formula  symmetry  case  theory  remark  result
Hf(0001) on Zr-ended Zr2SnC(0001) (211 MAX structure)  -  -  ML-r2SCAN+rVV10  this method failed a lab check  work of separation 3.91 J m-2
CaN₂Br₂  C2/m  -  ML-hybrid DFT (HSE06)  -  electronic part of the relative permittivity (εel) 2.52
tetragonal Ti₃Ge(110) grown on cubic TaN(100)  -  -  ML-r2SCAN+rVV10  this method failed a lab check  work of separation 3.30 J m-2
Bi₂O₃(010) with a Sr(001) overlayer  -  -  ML-r2SCAN+rVV10  this method failed a lab check  work of separation 2.07 J m-2
K2BeZr2S6  I4/m  -  ML-r2SCAN+rVV10  -  CBM effective mass 0.84 m₀
amorphous Ag17Al15Se68  -  -  ML-r2SCAN+rVV10  a learned potential made the glass  formation energy -0.25 eV/atom
lutetium sulfide  P2₁/m  (101)-oriented surface  ML-r2SCAN+rVV10  -  surface energy per unit area 0.73 J m-2
GaSb/Al₀.₉₃₇₅Ga₀.₀₆₂₅As₀.₆₈₇₅Sb₀.₃₁₂₅ heterostructure, coherently strained to (001)-oriented InP  -  -  ML-HSE06 + SOC  this method failed a lab check  valence band offset of GaSb with respect to Al₀.₉₃₇₅Ga₀.₀₆₂₅As₀.₆₈₇₅Sb₀.₃₁₂₅ 0.99 eV
HgAlPSe  Pca21  (010) surface  ML-r2SCAN+rVV10  -  ionization energy 5.73 eV
Tc₄Pu₁₂N₁₅  P4/mmm  neutral nitrogen vacancy defect (v_N), N-rich chemical potentials  ML-DFT (r2SCAN)  -  energy of formation 1.88 eV
amorphous Ba8Se78Te14  -  -  ML-r2SCAN+rVV10  a learned potential made the glass  E-modulus 15.3 GPa
Pd3Ge  I4/mcm  (301) surface  ML-RPBE  -  electron work function 4.43 eV
TiPtAg2  I4/mmm  -  ML-DFT (r2SCAN)  -  predicted band gap 0.00 eV
BiCrV₂Ca₂O₁₁  Cm  at T = 300 K  ML-DFT (r2SCAN)  -  isotopically pure lattice thermal conductivity 1.81 W m⁻¹ K⁻¹
BaPtBi3  Pmn21  (120) surface  ML-r2SCAN+rVV10  -  electron work function 3.62 eV
NaBi₃O₁₀P₂  P1  (11̄1)-oriented surface  an ML model of the study of adsorption in HSE06 (starting from r2SCAN's structures)  -  fluorine adsorption energy calculated with the HSE06 hybrid functional 1.38 eV
CdFe₈Mg₃  R3m  (022̄1)-oriented surface  ML-DFT (r2SCAN)  -  surface energy per unit area 1.65 J m-2
amorphous 30.8Al₂O₃·49.6SiO₂·19.5Sc₂O₃  -  -  ML-DFT (r2SCAN)  a learned potential made the glass  formation energy -3.19 eV/atom
Th₂Te₃Se  P2₁/m  -  ML-r2SCAN+rVV10  -  rigidity modulus 31.5 GPa
Rh₃Se₈ on top of Si(100), with Y segregated at the interface  -  -  ML-DFT (r2SCAN)  -  interface energy E_int -0.07 J m-2
amorphous 57.3La₂O₃·38.7TeO₂·4Al₂O₃  -  -  ML-r2SCAN+rVV10  a learned potential made the glass  formation energy -3.02 eV/atom
Ga₂ThGe₂  Pnma  (010)-oriented surface  ML-RPBE  -  RPBE ΔE_ads(*H) -0.16 eV
HgCd₂CaF₈  I4₁/amd  -  ML-DFT (r2SCAN)  -  hole mass 4.9 m₀
GaPdY  P6̄2m  -  ML-DFT (r2SCAN)  -  bulk modulus K 103 GPa
Zn₃Cu₄  Im3̄m  -  ML-DFT (r2SCAN)  -  plasma frequency 9.12 eV
niobium-germanium  Pm3̄m  (221)-oriented surface  ML-DFT (r2SCAN)  -  electron work function 3.85 eV
K3AlAs2  P-1  Sr on K's site, in the growth that favours it most  ML-r2SCAN+rVV10 with HSE06 band edges  further charges may be stable  defect formation energy at mid-gap 0.05 eV
Th3P4-type La₃S₄  -  -  ML-hybrid DFT (HSE06)  -  predicted band gap 0.00 eV
HfNiS₃  P3̄1c  -  ML-DFT (r2SCAN)  -  rigidity modulus 39.8 GPa
amorphous Ge₁₄Te₂₃Se₆₃  -  -  ML-r2SCAN+rVV10  a learned potential made the glass  E-modulus 14.8 GPa
Ag(110)–1L-PdS₂ interface  -  -  ML-r2SCAN+rVV10 with HSE06 band edges  this method failed a lab check  n-type barrier height 0.44 eV
amorphous Zr₅₉N₄₁  -  -  ML-DFT (r2SCAN)  a learned potential made the glass  material density 6.41 g/cm³